## LiHf3AlC4 in R3m, No. 160
ML-r2SCAN results
phonon-limited resistivity at 300 K: 51 μΩ cm